Learned estimates of DFT results for materials that may not exist:

| crystal | space group | system | method | remark | result |
|---|---|---|---|---|---|
| Mo3Si on AlSb(110) | - | - | ML-r²SCAN | - | interfacial energy per unit area (γ_int) 1.51 J m⁻² |
| YPdSb | F-43m | Mo on Sb's site | ML-HSE | further charges may be stable | transition level ε(0/−) measured from the VBM 0.12 eV |
| tin selenide (SnSe2) | No. 122 | (110) facet, from the bulk band edges | ML-HSE | - | E_vac − E_VBM 6.30 eV |
| hexagonal WS2(0001)/hexagonal GaN(0001)B, lattice match 3 | - | - | ML-r2SCAN+rVV10 | this method failed a lab check | work of separation 0.52 J m⁻² |